Estimates, from a fitted model

compound | ML-estimated transverse sound speed [km/sec]
Ga0.08Cu2Ge0.92Se3: 2.02
Ce0.68Bi0.32Co1.85As2: 2.77
Mg2Ge0.49Sn0.35Si0.15Bi0.01: 3.51
AlNiH3WO6: 3.51
Ba0.92Ni4Sb6.56Sn5.44: 2.44
K7TaP4: 1.95